ML estimates for materials that may not exist (not first-principles results)

GdCrIrO6 [P-31c, No. 163] was studied in ML-DFT (r2SCAN), where its electron m* (∥ c) equals 6.3 mₑ.
LiTlSn2Cl6 [R3, No. 146] was studied in ML-r2SCAN+rVV10, where its electron m* (∥ c) equals 1.22 mₑ.
Within ML-r2SCAN+rVV10, Cs2SBr2Cl4 [I4/mmm] is found to have an electron m* (∥ c) of 0.50 mₑ.
Within ML-r2SCAN+rVV10, Li2Zn4H3Cl6F3 [Cmc21, No. 36] is found to have an electron m* (∥ c) of 0.64 mₑ.
GaZrBr7 [Pc] was studied in ML-r2SCAN+rVV10, where its electron m* (∥ c) equals 5.7 mₑ.
Within ML-DFT (r2SCAN), Ca6Sn2Sb6O25 [R-3, No. 148] is found to have an electron m* (∥ c) of 0.39 mₑ.
Within ML-r2SCAN+rVV10, AgCd2GaS4 [Pnma] is found to have an electron m* (∥ c) of 0.189 mₑ.
Within ML-r2SCAN+rVV10, Tl2SrTe2 [R-3m, No. 166] is found to have an electron m* (∥ c) of 0.80 mₑ.
SnSe (stannous selenide) [P212121, No. 19] was studied in ML-DFT (r2SCAN), where its electron m* (∥ c) equals 0.36 mₑ.
ordered Ba0.5Sr0.5YAgS3 [C2/m, No. 12] was studied in ML-DFT (r2SCAN), where its electron m* (∥ c) equals 0.80 mₑ.
Within ML-r2SCAN+rVV10, C14H10Cl2N2 [P21/c] is found to have an electron m* (∥ c) of 3.9 mₑ.
Rb5AgSb2 [R-3m, No. 166] was studied in ML-r2SCAN+rVV10, where its electron m* (∥ c) equals 0.206 mₑ.
In4Te4SeS [Cmm2] was studied in ML-r2SCAN+rVV10, where its electron m* (∥ c) equals 0.213 mₑ.
FeGaTiO5 [Cmc21, No. 36] was studied in ML-r2SCAN+U, where its electron m* (∥ c) equals 13.2 mₑ.
Within ML-r2SCAN+U+rVV10, Fr3Cs6Co3I10Br5 [P-1, No. 2] is found to have an electron m* (∥ c) of 15.8 mₑ.
Within ML-DFT (r2SCAN), Ag2Hf(PS4)2 [P-3] is found to have an electron m* (∥ c) of 4.1 mₑ.
Within ML-DFT (r2SCAN), SrNiGe5Bi2O17 [C2/c, No. 15] is found to have an electron m* (∥ c) of 0.46 mₑ.
Sr8As5Br [I-4] was studied in ML-DFT (r2SCAN), where its electron m* (∥ c) equals 0.34 mₑ.
Within ML-r2SCAN+rVV10, KInGa2Cl8 [P-3, No. 147] is found to have an electron m* (∥ c) of 1.06 mₑ.
HgCl2 (corrosive sublimate) [P3m1, No. 156] was studied in ML-r2SCAN+rVV10, where its electron m* (∥ c) equals 0.48 mₑ.
Within ML-DFT (r2SCAN), Ba5Nb2O9F2 [P63/mmc, No. 194] is found to have an electron m* (∥ c) of 1.95 mₑ.
Within ML-DFT (r2SCAN), Ra3SrSn2O6 [P-3m1, No. 164] is found to have an electron m* (∥ c) of 1.59 mₑ.
Within ML-r2SCAN+rVV10, Mg2SBr2 [R-3m, No. 166] is found to have an electron m* (∥ c) of 1.41 mₑ.
YBiWO6 [Pna21, No. 33] was studied in ML-r2SCAN+U, where its electron m* (∥ c) equals 1.29 mₑ.
Within ML-DFT (r2SCAN), Ba3Be2ZnGe2O10 [P-3m1, No. 164] is found to have an electron m* (∥ c) of 0.45 mₑ.
Ba3Fe4O9 [R3, No. 146] was studied in ML-DFT (r2SCAN), where its electron m* (∥ c) equals 10.0 mₑ.
Within ML-DFT (r2SCAN), Ca6Al5Si2As9 [P63/mmc, No. 194] is found to have an electron m* (∥ c) of 1.14 mₑ.
Within ML-DFT (r2SCAN), Sr2CdO3 [C2/m, No. 12] is found to have an electron m* (∥ c) of 0.34 mₑ.
Ni3WO6 [R-3, No. 148] was studied in ML-r2SCAN+U, where its electron m* (∥ c) equals 4.7 mₑ.
Within ML-r2SCAN+U, TlCrSeO6 [P312, No. 149] is found to have an electron m* (∥ c) of 0.40 mₑ.
Within ML-DFT (r2SCAN), NaURuO6 [P-31c] is found to have an electron m* (∥ c) of 42 mₑ.
BiGaO3 [Fdd2, No. 43] was studied in ML-DFT (r2SCAN), where its electron m* (∥ c) equals 0.51 mₑ.